| crystal | space group | case | theory | remark | result |
|---|---|---|---|---|---|
| rhombohedral sodium silver arsenide (Na3Ag3As2) | R-3m, rhombohedral | vacant Na site, in the growth limit that most favours this defect | ML-r2SCAN+rVV10 with HSE06 band edges | further charges may be stable | E_form (EF at midgap) 0.51 eV |
| tetragonal magnesium zinc telluride (MgZnTe2) | I-42d, tetragonal | vacant Mg site, in the growth limit that most favours this defect | ML-r2SCAN+rVV10 with HSE06 band edges | further charges may be stable | E_form (EF at midgap) 0.82 eV |
| monoclinic sodium cesium sulfide (Na2Cs4S3) | C2/m, monoclinic | antisite Na on the Cs sublattice, in the growth limit that most favours this defect | ML-r2SCAN with HSE06 band edges | further charges may be stable | E_form (EF at midgap) 0.34 eV |
| hexagonal tungsten sulfide (WS2) | P63/mmc, hexagonal | P substitutional on S | an ML model of the study of a defect (r2SCAN+rVV10, against HSE06's band edges) | further charges may be stable | defect formation energy at mid-gap under the most favorable growth conditions 0.45 eV |
| orthorhombic magnesium aluminum telluride (Mg4Al2Te7) | I212121, orthorhombic | H interstitial | an ML model of the study of a defect (r2SCAN, against HSE06's band edges) | further charges may be stable | defect formation energy at mid-gap under the most favorable growth conditions 1.54 eV |
| tetragonal KNaLaNbO5 | P4/nmm, tetragonal | Cl substitutional on O, in the growth limit that most favours this defect | ML-r2SCAN with HSE06 band edges | further charges may be stable | E_form (EF at midgap) 0.68 eV |
| Am2O3 | P2/c | interstitial H | an ML model of the study of a defect (r2SCAN, against HSE06's band edges) | further charges may be stable | defect formation energy at mid-gap under the most favorable growth conditions 0.80 eV |
| orthorhombic osmium telluride (OsTe2) | Pnnm, orthorhombic | Ca interstitial, in the growth limit that most favours this defect | ML-r2SCAN with HSE06 band edges | further charges may be stable | E_form (EF at midgap) 3.68 eV |